ML estimates for materials that may not exist (not first-principles results):

hexagonal ordered MnSn0.5Ge0.5 (P-6m2); ML-r2SCAN meta-GGA; volume per atom: 18.5 Å³ per atom
P-6m2 MoC(11-20) on F-43m CuI(110); ML-r2SCAN+rVV10; shortest nearest-neighbour distance across the interface: 1.93 Å
rhombohedral Ba2NAt (R-3m); ML-r2SCAN shifted to the HSE06 gap; refractive index at 589 nm: 2.62
Cr2C4O10(O2) (P63); ML-HSE06 hybrid DFT; R (below Eg): 0.092
rhombohedral Ca9Lu3Si2Sb7O19 (R3); ML-r2SCAN meta-GGA; hole Fröhlich coupling constant: 2.08
Ca3ZrS5 (I4/mcm); ML-r2SCAN + SOC; energy separation of the spin-split conduction bands: 0.0 meV
monoclinic CsThF5 (C2/c); ML-HSE06 hybrid DFT; estimated min. direct gap: 8.86 eV
orthorhombic CeZrGe4 (Amm2); ML-r2SCAN meta-GGA; solar absorptivity of the opaque material: 42.9 %